Task: estimate the ML-r2SCAN+rVV10 result for monoclinic RbCuCl3 (rubidium copper trichloride) (P2_1/c).
Answer: distance to the next valence band of its spin 0.002 eV